| formula | space group | case | method | vacuum work function [eV] |
|---|---|---|---|---|
| Ba8Ni2Rh | C2/m | (510) surface | ML-r2SCAN+rVV10 | 2.39 |
| LaAgAl3 | I-4m2 | (001) surface | ML-DFT (r2SCAN) | 3.43 |
| Y3CoSi2 | Pnma | (101) surface | ML-DFT (r2SCAN) | 2.85 |
| orthorhombic Nb2V3Si3(231) | Ibam, No. 72 | - | ML-DFT (r2SCAN) | 4.20 |